Estimated by a model fitted to DFT

Task: estimate the ML-predicted r²SCAN+rVV10 result for a B1 NaI (110)/orthorhombic YBO$_3$ (100) stack.
Answer: work of separation per unit area 1.08 J/m^2

Task: estimate the ML-predicted r²SCAN+rVV10 result for In (101) on ThO$_2$ (110) (fluorite structure) (remark: this method failed a lab check: a work of adhesion's change between two substrates).
Answer: interface separation energy 0.79 J/m^2

Task: estimate the ML-predicted r²SCAN+rVV10 result for a fcc Au (110)/hexagonal Ni$_3$N (10$\bar{1}$1) stack.
Answer: work of separation per unit area 3.65 J/m^2

Q: What does ML-predicted r²SCAN+rVV10 give for C2/m TaAs2(20-1) on Pnma GeS(100) (remark: this method failed a lab check: work of separation)?
A: The work of separation per unit area is 0.55 J/m^2.

Task: estimate the ML-predicted r²SCAN+rVV10 result for a cubic La (111)/B2 ErMg (100) stack.
Answer: work of separation per unit area 1.88 J/m^2

Q: What does ML-predicted r²SCAN+rVV10 give for a L12 ScRh$_3$ (110)/rhombohedral PdCoO$_2$ (0001) stack?
A: The work of separation per unit area is 4.28 J/m^2.

Q: What does ML-predicted r²SCAN+rVV10 give for Sc (0001) on GaN (10$\bar{1}$0) (wurtzite structure) (remark: this method failed its lab check)?
A: The interface separation energy is 3.14 J/m^2.

Q: What does ML-predicted r²SCAN+rVV10 give for a hexagonal Cd (10$\bar{1}$0)/SiC (111)A [F$\bar{4}$3m] stack (remark: this method failed a lab check: work of separation)?
A: The work of separation per unit area is 2.12 J/m^2.

Q: What does ML-predicted r²SCAN+rVV10 give for an orthorhombic InGaN$_2$ (100) [wurtzite (11-20)]/tetragonal CuAlS$_2$ (101) stack?
A: The work of separation per unit area is 1.28 J/m^2.

Task: estimate the ML-predicted r²SCAN+rVV10 result for an orthorhombic Hf$_3$AlN (001)/fcc Co (111) stack.
Answer: work of separation per unit area 3.87 J/m^2

Q: What does ML-predicted r²SCAN+rVV10 give for a C40 TaGe$_2$ (10$\bar{1}$1)/orthorhombic BiVO$_4$ (010) stack (remark: this method failed a lab check: work of separation)?
A: The work of separation per unit area is 0.93 J/m^2.

Task: estimate the ML-predicted r²SCAN+rVV10 result for a hexagonal HfB$_2$ (10$\bar{1}$1)/hcp Lu (0001) stack.
Answer: work of separation per unit area 3.39 J/m^2